Estimated by a model fitted to DFT

crystal  functional  remark  work of separation W_sep [J/m^2]
P6/mmm NbAu2(11-20) on P4mm PbTiO3(100)  surrogate r2SCAN+rVV10  this method failed a lab check: work of separation  1.64
orthorhombic NiSi(001) with a cubic Laves phase MgCu2(111) overlayer  surrogate r2SCAN+rVV10  -  2.98
cubic ZnS(110) with a cubic antiperovskite Ca3PN(110) overlayer  surrogate r2SCAN+rVV10  -  0.69
NaCl-type NaI(100) with a C49 ZrSi2(001) overlayer  surrogate r2SCAN+rVV10  this method failed a lab check: work of separation  0.37
anti-ThCr2Si2-type Gd2BiO2(001) with a cubic BaMoO3(110) overlayer  surrogate r2SCAN+rVV10  -  2.14
Cmcm ScSi(001) on F-43m CdTe(110)  surrogate r2SCAN+rVV10  this method failed a lab check: work of separation  0.87
triclinic Ca2V2O7(100) with a trigonal Ti3O(10-10) overlayer  surrogate r2SCAN+rVV10  this method failed a lab check: work of separation  3.14
hexagonal Re(0001) with an orthorhombic FeAl6(001) overlayer  surrogate r2SCAN+rVV10  -  4.36
orthorhombic PtGe2(110) with a cubic AcH2(110) overlayer  surrogate r2SCAN+rVV10  -  1.67
P-3m1 Ta2C(0001) on Pnma SnSe(100)  surrogate r2SCAN+rVV10  this method failed a lab check: work of separation  2.38
P21/c Co2Al9(001) on I-42d MgGeAs2(001)  surrogate r2SCAN+rVV10  this method failed a lab check: work of separation  2.2
Fm-3m YB12(100) on P6/mmm YB2(11-20)  surrogate r2SCAN+rVV10  -  3.59
rhombohedral Bi(0001) with a hexagonal Zr3Al3C5(0001) overlayer  surrogate r2SCAN+rVV10  -  1.05
cubic CdTe(110) with an orthorhombic YGe3(010) overlayer  surrogate r2SCAN+rVV10  this method failed a lab check: work of separation  1.28
cubic Li2Te(110) with a tetragonal CuInS2(110) overlayer  surrogate r2SCAN+rVV10  -  0.49
Pbcm CaNb2O4(011) on P42/mnm SnO2(110)  surrogate r2SCAN+rVV10  -  2.26
B2 PrHg(111) with a CrB-type TaB(010) overlayer  surrogate r2SCAN+rVV10  -  3.25
ZrN(110) covered by La(001)  surrogate r2SCAN+rVV10  this method has passed no lab check, and failed one on pairs that react  2.85
cubic CoSi(100) with a tetragonal Zr9S2(001) overlayer  surrogate r2SCAN+rVV10  -  3.93
Al-terminated Ta2AlC(0001) covered by Ni(111)  surrogate r2SCAN+rVV10  this method has passed no lab check, and failed one on pairs that react  4.49
tetragonal GeO2(110) with a stannite-type Cu2CdSnTe4(101) overlayer  surrogate r2SCAN+rVV10  -  0.51
monoclinic MgV2O6(001) with a cubic RuSi(100) overlayer  surrogate r2SCAN+rVV10  -  1.31
bct In(101) with a hexagonal Cd(0001) overlayer  surrogate r2SCAN+rVV10  -  0.88
tetragonal CdGeAs2(100) with a zinc-blende BN(100) overlayer  surrogate r2SCAN+rVV10  -  1.13